Estimates for ideal, clean interfaces

When SrMg(110) covered by MoN(10$\bar{1}$0) is calculated with ML-predicted r2SCAN+rVV10, the work of separation is 2.2 J/m².